Estimated by a model fitted to DFT

Formula  Functional  Remark  Work of separation [J/m²]
I4/mmm Gd2BiO2(001) on Pm-3m TbZn(110)  ML-estimated r2SCAN+rVV10  -  2.1
Cmcm ScGe2(010) on Fm-3m LiBr(110)  ML-estimated r2SCAN+rVV10  this method failed a lab check: work of separation  0.6